A fitted model's guesses (not first-principles results).

Sn11NiCa (space group C2/m, No. 12) by ML-r2SCAN -> imaginary part of the dielectric constant due to interband transitions at 0.5 eV 156
AgGaSr3Si2 (space group Imm2, No. 44) by ML-r2SCAN -> imaginary part of the dielectric constant due to interband transitions at 5 eV 5.63
Mg2GeSe4 (space group I-4, No. 82) by ML-r2SCAN and r2SCAN+rVV10 -> ionic part of the relative permittivity 2.69
Al4Fe8Er (space group I4/mmm, No. 139) by ML-r2SCAN -> bare intraband plasma frequency ħω_p 3.58 eV
Au6RuRh (space group P4/mmm, No. 123) by ML-r2SCAN -> optical dielectric constant (real part, 633 nm) -11.0
PaY3Na3S8 (space group C2, No. 5) by ML-r2SCAN -> atomic volume 24.3 Å3/atom
Pt2Zr2Zn (space group I4/mmm) by ML-r2SCAN -> Poisson's ratio (μ) 0.380
CuSbF7 (space group Imma) by ML-r2SCAN -> Young's modulus E 24.3 GPa